We used a machine-learned model to estimate what the named method would give for every value below; these are not calculations or measurements. Some random noise has been added.

With the estimated r2SCAN functional, the segregation energy (best interface site versus semiconductor bulk, negative values favour pile-up) for an extra Ti atom between lattice sites at the interface of V (bcc) on Si(110) (remark: an idealized interface) works out to -2.0 eV.
The predicted interfacial work of separation (both surfaces relaxed, impurity retained by the one that binds it more strongly) for the Rh(111)/δ-MoN-type MoN(10-11) interface after the addition of 6.2 atoms of C per square nanometre (remark: this method has passed no lab check, and failed one on pairs that react), using estimated r2SCAN+rVV10, is about 3.4 J/m².
As for Ga substituting for Si at the ZrAg/Si(001) interface (remark: an idealized interface), the segregation energy (final minus initial energy as the dopant leaves the semiconductor interior for the best interface site) with estimated r2SCAN comes out at about -1.3 eV.
System: Si on the Ge sublattice placed at the TiGe2-on-Ge(111) interface (remark: an idealized interface); functional: estimated r2SCAN; interface segregation energy (lowest-energy interface site minus semiconductor bulk site): 0.12 eV.
Using estimated r2SCAN, we find that the dopant segregation energy for the Ti interstitial at the interface of amorphous Ti0.6Zn0.4O1.6 on SiGe(001) (remark: an idealized interface; a learned potential made the glass) is -3.6 eV.
The estimated r2SCAN result for the film-substrate work of separation (including relaxation, with the impurity remaining on the surface where it is more stable) of Fe(110)/Zr-ended aluminium diboride-type ZrB2(0001) with 0.44 ML of Cl between film and substrate (remark: not checked against measurements) is 0.6 J/m².
We consider Pd at an interstitial site at the interface between La (fcc) and Si(110) (remark: an idealized interface), for which the estimated r2SCAN dopant segregation energy is -2.6 eV.
The estimated HSE06 result for the pair binding strength (energy by which the neutral pair lies below its separate neutral constituents) of the 1NN complex of an interstitial N atom with Zn occupying one B site in zinc-blende BAs is about 0.7 eV.
We consider Ga(010) on NiSi2(110) (fluorite structure) with an amount of Ti equivalent to 0.62 ML between them (remark: this method has passed no lab check, and failed one on pairs that react), for which the estimated r2SCAN+rVV10 separation energy per unit area (after relaxation, impurity kept on the side that minimizes the energy) is 2.24 J/m².
The table lists the estimated HSE06 pair binding energy for H at a site normally held by Ge as a nearest neighbour of Se substituting for Ge in SiGe (remark: all defects neutral) as 2.1 eV.
With estimated r2SCAN, the solute segregation energy (energy with the dopant at its preferred interface site less that with it in the semiconductor) for an interstitial Co atom located at the SiGe(110)/Hf4CuSi4 (relaxed from COD 7213544) boundary (remark: an idealized interface) is -3.25 eV.
What does estimated HSE06 give for the pair stabilization energy (energy saved by combining two neutral defects into a neutral complex) of Ti on the Ga sublattice in the first coordination shell of a single Sb atom replacing Ga in wurtzite GaN? 0.5 eV.
Next is the defect in Ge (Fd-3m) made by adding an extra Ta atom between lattice sites to a single P2V defect, where estimated HSE06 puts the sequential binding energy (energy with which the preformed neutral cluster holds one further neutral interstitial) at 3.3 eV.
The estimated r2SCAN+rVV10 functional places the relaxed interfacial work of separation for the Mg(0001)-on-Sc2O3(110) (bixbyite structure) interface carrying O at an areal density of 12.5 nm^-2 (remark: this method failed a lab check: a work of adhesion's change between two substrates) at about 1.6 J/m2.
In the case of the first-neighbour pair formed by a vacancy on the Si sublattice and Be substituting for Hf in HfSiO4, the binding energy (drop in energy from two distant neutral defects to one neutral pair) from estimated HSE06 is 2.74 eV.
The entry for the first-neighbour pair formed by substitutional Ru and interstitial Cr in germanium records the estimated HSE06 neutral complex binding energy as about 1.9 eV.
